Estimates, from a fitted model

For each compound: ML-estimated hardness [gigapascals]; ML-estimated volume per atom [Å³]; ML-estimated Young's modulus [GPa]; ML-estimated formation enthalpy [eV/atom]
GeB3, 20, 10.70, 281, -0.03
Ce$_{0.36}$La$_{0.64}$CrGe$_{3}$, 5.1, 19.07, 128, -0.53
Co0.9Fe0.1Sb2, 6.0, 20.1, 159, -0.14
Y$_{2}$FeO$_{4}$, 7.4, 13.44, 146, -3.2
DyMnAsC (P4/nmm, no. 129), 4.8, 15.81, 141, -0.67
Hf$_{2}$MgC, 4.9, 17.49, 172, -0.59
TiNb$_{2}$, 2.7, 17.87, 82, -0.03
Tb$_{0.76}$Re$_{0.24}$, 2.0, 26.4, 74, -0.11
Au$_{0.9}$Cu$_{0.1}$Pb$_{4}$, 0.65, 27.1, 30.1, -0.02
HfSi$_{2}$Rh$_{5}$, 8, 14.01, 244, -1.0
Pt$_{0.85}$Ir$_{0.15}$Si$_{0.57}$Bi$_{1.35}$, 3.6, 23.0, 77, -0.30
TmTl$_{9}$S$_{6}$, 0.65, 27.8, 28.5, -0.62
Tb$_{3}$Eu$_{5}$O$_{12}$, 8, 15.03, 161, -3.6
Ti$_{4.952}$Si$_{2.68}$Ge$_{0.2}$Al$_{0.168}$, 13, 15.58, 230, -0.77
ScRh$_{3}$B$_{0.68}$C$_{0.32}$, 9, 13.40, 242, -0.73
Zr$_{2}$Co$_{6}$Ge$_{4}$C, 10, 12.93, 254, -0.47
Mo$_{1.34}$Fe$_{0.66}$Te$_{4}$, 1.8, 24.9, 49.6, -0.23
Ru$_{0.89}$Co$_{0.008}$Os$_{0.072}$Ir$_{0.03}$As$_{2}$, 10, 16.53, 251, -0.38
GaTe$_{0.05}$Se$_{0.95}$, 1.6, 24.6, 47.8, -0.8
Fe$_{4}$B$_{3}$, 16, 8.71, 332, -0.31
Sn$_{22}$N$_{3}$, 1.6, 25.6, 50, 0.03
Ti2Al0.89Sn0.11C, 5.2, 13.98, 259, -0.74
Sc0.7In0.3F3, 2.9, 16.13, 98, -3.8
BaLaCuS3, 2.6, 24.5, 72, -2.0